Machine-learning estimates, not calculations

With ML-r2SCAN+rVV10, we obtain for Cu(001) in contact with LaAlO3(10−10) (rhombohedral perovskite type) (remark: this method failed a lab check: a work of adhesion's change between two substrates) a W_sep of 1 J/m^2.
With ML-r2SCAN+rVV10, we obtain for a cubic CdSe(110)/NaBr(110) junction a W_sep of 0.6 J/m^2.
Calculations on a CoPt(101)/Mo2C(101) junction with ML-r2SCAN+rVV10 yield a W_sep of 3.7 J/m^2.
With ML-r2SCAN+rVV10, we obtain for Pnnm RuP2(010) on Pmmm KAuO2(001) a W_sep of 0.3 J/m^2.
With ML-r2SCAN+rVV10, we obtain for a HfMo2(100)/MoO3(100) junction (remark: this method failed a lab check: work of separation) a W_sep of 4.2 J/m^2.
Calculations on Nb(110) in contact with TaSi2(0001) (C40 type) with ML-r2SCAN+rVV10 (remark: this method has passed no lab check, and failed one on pairs that react) yield a W_sep of 4.8 J/m^2.
Calculations on a Pd3Sn(100)/TiCoSb(110) junction with ML-r2SCAN+rVV10 (remark: this method failed a lab check: work of separation) yield a W_sep of 3.3 J/m^2.
With ML-r2SCAN+rVV10, we obtain for a Zr3O(10-11)/VB(001) junction a W_sep of 4 J/m^2.
Calculations on a CuAl(11-2)/TiRe(110) junction with ML-r2SCAN+rVV10 yield a W_sep of 4.2 J/m^2.
With ML-r2SCAN+rVV10, we obtain for an YB12(111)/PrHg(100) junction a W_sep of 3.7 J/m^2.
Calculations on a HfGe2(010)/TbAs(100) junction with ML-r2SCAN+rVV10 yield a W_sep of 1.5 J/m^2.
With ML-r2SCAN+rVV10, we obtain for a LiH(100)/InAs(100) junction a W_sep of 0.4 J/m^2.
Calculations on Ni(001) in contact with LaScO3(100) (orthorhombic perovskite type) with ML-r2SCAN+rVV10 (remark: this method failed a lab check: a work of adhesion's change between two substrates) yield a W_sep of 1.8 J/m^2.
Calculations on an In(110)/PtSi(011) junction with ML-r2SCAN+rVV10 yield a W_sep of 1.6 J/m^2.
With ML-r2SCAN+rVV10, we obtain for a Cd(0001)/Ni(100) junction a W_sep of 2.8 J/m^2.
With ML-r2SCAN+rVV10, we obtain for a Bi(0001)/RbNdO2(10-14) junction (remark: this method failed a lab check: work of separation) a W_sep of 0.4 J/m^2.